P-6m2 ZrTe(10-11) on F-43m GeC(110) by ML-r2SCAN+rVV10 with HSE06 band edges (remark: this method failed a lab check) → electron barrier 0.98 eV